Neural-network predictions for possibly hypothetical materials (not first-principles results):

Crystal  Space group  Theory  r2SCAN-calculated average linear thermal expansivity at T = 300 K [ppm/°C]
Hg7InTi8  P4/mmm  ML-r2SCAN, quasi-harmonic to first order  13.1